Values estimated by a neural network for known or invented materials (not calculations)

We ran ML-r2SCAN+rVV10 on amorphous silicon yttrium calcium oxynitride (Y/(Si+Y+Ca) = 0.14, Ca/(Si+Y+Ca) = 0.08, N/(N+O) = 0.47) (remark: a learned potential made the glass) and found that its density is 3.17 g/cm³.